Estimated by a model fitted to DFT

Ti(10-10) grown on Cd2GeAs4(100) by ML-r2SCAN+rVV10 (remark: this method failed a lab check: work of separation) → work of separation (WoS) 3.37 J/m2